Surrogate-model predictions

crystal; theory; remark; work of separation [J/m²]
Al(111)/KTaO₃(110); estimated r2SCAN+rVV10; this method failed a lab check: a work of adhesion's change between two substrates; 1.06
Pmmn RuB2(001) on R-3 NaBiO3(0001); estimated r2SCAN+rVV10; this method failed a lab check: work of separation; 2.55
Fm-3m Cu(100) on Fm-3m CaTe(100); estimated r2SCAN+rVV10; this method failed a lab check: work of separation; 1.06
Ir₂Si(100) [Pnma] on top of NiSb(101̄0) [P6₃/mmc]; estimated r2SCAN+rVV10; -; 2.96
Pbam Bi2Al4O9(010) on F-43m AlAs(110); estimated r2SCAN+rVV10; -; 0.81
P63/mmc Ti2AlN(0001) on R-3m B6As(10-11); estimated r2SCAN+rVV10; this method failed a lab check: work of separation; 4.3
HfMo₂(110) [Fd3̄m] on top of Sc₃InN(100) [Pm3̄m]; estimated r2SCAN+rVV10; -; 3.02
Pm-3m VTc(111) on Im-3m K(111); estimated r2SCAN+rVV10; -; 1.27
ZnSiN₂(100) [Pna2₁] on top of CaMoO₄(101) [I4₁/a]; estimated r2SCAN+rVV10; -; 1.19
Ta₂Ni(211) [I4/mcm] on top of PtSn₂(110) [Fm3̄m]; estimated r2SCAN+rVV10; -; 2.99
P4/nmm CuMnAs(001) on I4/m Hf5Te4(110); estimated r2SCAN+rVV10; -; 1.76
Ni₃Sn₄(201̄) [C2/m] on top of La₂O₂Te(101) [I4/mmm]; estimated r2SCAN+rVV10; this method failed a lab check: work of separation; 0.99
Ta₃AlC₂(0001) [P6₃/mmc] on top of Nb₄N₅(100) [I4/m]; estimated r2SCAN+rVV10; -; 3.78
AlTi₄N₃(0001) [P6₃/mmc] on top of WSe₂(0001) [P6₃/mmc]; estimated r2SCAN+rVV10; this method failed a lab check: work of separation; 1.68
MoGe₂(001) [Pnma] on top of TiB₂(0001) [P6/mmm]; estimated r2SCAN+rVV10; -; 4.68
Ru(0001) [P6₃/mmc] on top of V₅Si₃(101) [I4/mcm]; estimated r2SCAN+rVV10; -; 5.38